Task: estimate the ML-r2SCAN result for Al14AgSbRh6Au3 (Pc).
Answer: lowest plasmon energy 17.7 eV

Q: What does ML-r2SCAN give for Sr9Mg3Ni2Ge16 (Pm)?
A: The lowest plasmon energy is 13.3 eV.

Task: estimate the ML-r2SCAN result for Zn6In18Co5Ni4Pt15 (P63/mmc).
Answer: lowest plasmon energy 12.7 eV

Task: estimate the ML-r2SCAN result for NbV2W3Mn6 (Cmmm).
Answer: lowest plasmon energy 16.9 eV

Task: estimate the ML-r2SCAN result for BaGa2Si2 (I4/mmm).
Answer: lowest plasmon energy 12.7 eV

Q: What does ML-r2SCAN give for ScPd5Al4 (C2/m)?
A: The lowest plasmon energy is 15.6 eV.

Task: estimate the ML-r2SCAN result for CaRh2In (P63/mmc).
Answer: lowest plasmon energy 10.6 eV

Task: estimate the ML-r2SCAN result for Sr2NbPt4Ge3 (P-4m2).
Answer: lowest plasmon energy 14.3 eV